Estimated by a model fitted to DFT

Within ML-estimated r²SCAN+rVV10, a WB(001) [I4_1/amd]/CuAu(101) [P4/mmm] junction is found to have a work of separation of 3.18 J/m².
a CoSi2(111) [Fm-3m]/Ta2B(101) [I4/mcm] junction was studied in ML-estimated r²SCAN+rVV10, where its work of separation equals 4.19 J/m².
a Ca2ZnN2(001) [I4/mmm]/TeO3(01-12) [R-3c] junction was studied in ML-estimated r²SCAN+rVV10, where its work of separation equals 3.1 J/m².
Within ML-estimated r²SCAN+rVV10, P63/mmc Ti2AlN(0001) on R-3m Sb(0001) is found to have a work of separation of 2.13 J/m².
a Bi2Ir2O7(100) [Fd-3m]/Y3TaO7(010) [C222_1] junction was studied in ML-estimated r²SCAN+rVV10 (remark: this method failed a lab check: work of separation), where its work of separation equals 1.35 J/m².
a Hf3AlN(001) [Cmcm]/RbAu(110) [Pm-3m] junction was studied in ML-estimated r²SCAN+rVV10 (remark: this method failed a lab check: work of separation), where its work of separation equals 1.7 J/m².
Within ML-estimated r²SCAN+rVV10, Pb(001) in contact with MoN(10−11) (remark: this method has passed no lab check, and failed one on pairs that react) is found to have a work of separation of 1.6 J/m².
an YbIn(111) [Pm-3m]/Ni3S2(21-31) [R32] junction was studied in ML-estimated r²SCAN+rVV10, where its work of separation equals 1.95 J/m².
Within ML-estimated r²SCAN+rVV10, a NbAs(101) [I4_1md]/NaYS2(10-11) [R-3m] junction (remark: this method failed a lab check: work of separation) is found to have a work of separation of 1 J/m².
Zn(0001) on Y2Si2O7(111) (thortveitite structure) was studied in ML-estimated r²SCAN+rVV10 (remark: this method failed a lab check: a work of adhesion's change between two substrates), where its work of separation equals 0.6 J/m².
Within ML-estimated r²SCAN+rVV10, a CoSn(10-10) [P6/mmm]/Ni3P(101) [I-4] junction is found to have a work of separation of 3.15 J/m².
Within ML-estimated r²SCAN+rVV10, P4/nmm SrHCl(001) on C2/m As2Te3(100) is found to have a work of separation of 0.15 J/m².